Formula & Functional & Remark & Result \\
\hline
HfSi$_2$ on an InGaP$_2$(110) substrate & ML-r²SCAN with HSE06 band edges & this method failed a lab check & electron Schottky barrier 0.81 eV \\
crystalline Co gate electrode on a-HfO$_2$ & ML-r²SCAN & a learned potential made the glass & rigid work of separation 1.74 J m-2 \\